Surrogate-model predictions

{"formula": "HfH2(112) deposited on KLaTe2(10-14)", "xc": "ML-r2SCAN+rVV10", "remark": "this method failed a lab check: work of separation", "work of separation [J/m²]": 1.21}
{"formula": "PbF2(110) covered by NiAl(110)", "xc": "ML-r2SCAN+rVV10", "remark": "this method failed a lab check: a work of adhesion's change between two substrates", "work of separation [J/m²]": 0.9}
{"formula": "Li2CO3(001) covered by NiAl(110)", "xc": "ML-r2SCAN+rVV10", "remark": "this method failed a lab check: a work of adhesion's change between two substrates", "work of separation [J/m²]": 0.39}
{"formula": "cubic TaN(100) deposited on Ru2Si(010)", "xc": "ML-r2SCAN+rVV10", "work of separation [J/m²]": 3.48}
{"formula": "Fm-3m Cu(100) on Fd-3m Ca2Ta2O7(100)", "xc": "ML-r2SCAN+rVV10", "remark": "this method failed a lab check: work of separation", "work of separation [J/m²]": 0.76}
{"formula": "Ti2O(10-10) deposited on Mo3B2(100)", "xc": "ML-r2SCAN+rVV10", "work of separation [J/m²]": 5.24}
{"formula": "Pt6Si5(001) deposited on VIr3(111)", "xc": "ML-r2SCAN+rVV10", "work of separation [J/m²]": 4.25}
{"formula": "Al-terminated LiAlO2(101) covered by Ti(0001)", "xc": "ML-r2SCAN+rVV10", "remark": "this method failed a lab check: a work of adhesion's change between two substrates", "work of separation [J/m²]": 2.57}
{"formula": "TiSi2(021) (Cmcm) deposited on Pt2Si3(0001)", "xc": "ML-r2SCAN+rVV10", "work of separation [J/m²]": 2.63}
{"formula": "TaMoN(001) deposited on GaAs(110)", "xc": "ML-r2SCAN+rVV10", "remark": "this method failed a lab check: work of separation", "work of separation [J/m²]": 0.81}
{"formula": "Cd(10-11) deposited on Ti3Al(10-10)", "xc": "ML-r2SCAN+rVV10", "work of separation [J/m²]": 2.67}
{"formula": "rutile-structured SiO2(100) covered by V(110)", "xc": "ML-r2SCAN+rVV10", "remark": "this method failed a lab check: a work of adhesion's change between two substrates", "work of separation [J/m²]": 1.69}
{"formula": "WB2(0001) deposited on hexagonal CdS(10-10)", "xc": "ML-r2SCAN+rVV10", "remark": "this method failed a lab check: work of separation", "work of separation [J/m²]": 2.47}
{"formula": "CuGaS2(101) deposited on LiZnP(110)", "xc": "ML-r2SCAN+rVV10", "work of separation [J/m²]": 0.99}
{"formula": "NiGe(001) deposited on rhombohedral MoS2(0001)", "xc": "ML-r2SCAN+rVV10", "remark": "this method failed a lab check: work of separation", "work of separation [J/m²]": 0.51}
{"formula": "BaMoO3(100) deposited on Mo2B(001)", "xc": "ML-r2SCAN+rVV10", "work of separation [J/m²]": 4.43}
{"formula": "CdSnAs2(110) deposited on SnF3(110)", "xc": "ML-r2SCAN+rVV10", "work of separation [J/m²]": 0.49}
{"formula": "Mg(10-11) deposited on Mo3Ga(100)", "xc": "ML-r2SCAN+rVV10", "work of separation [J/m²]": 2.59}
{"formula": "CdBr2(0001) deposited on LuN(100)", "xc": "ML-r2SCAN+rVV10", "work of separation [J/m²]": 0.5}
{"formula": "Fe4N(100) deposited on NaI(110)", "xc": "ML-r2SCAN+rVV10", "remark": "this method failed a lab check: work of separation", "work of separation [J/m²]": 0.65}
{"formula": "MnIr(110) deposited on Ba2ZnSb2(011)", "xc": "ML-r2SCAN+rVV10", "remark": "this method failed a lab check: work of separation", "work of separation [J/m²]": 2.1}
{"formula": "Y4C5(010) deposited on PbCl2(001)", "xc": "ML-r2SCAN+rVV10", "remark": "this method failed a lab check: work of separation", "work of separation [J/m²]": 1.33}
{"formula": "P4/nmm ZrS(001) on P63/mmc Tc(10-11)", "xc": "ML-r2SCAN+rVV10", "work of separation [J/m²]": 2.89}
{"formula": "Pm-3m BaMoO3(100) on Pm-3m SrTiO3(100)", "xc": "ML-r2SCAN+rVV10", "remark": "this method failed a lab check: work of separation", "work of separation [J/m²]": 2.89}